Surrogate-model predictions

With ML-predicted r²SCAN+rVV10, we obtain for Pnma SrTa2O6(100) on P21/c Ca3WO6(010) a work of separation per unit area of 2.46 J m-2.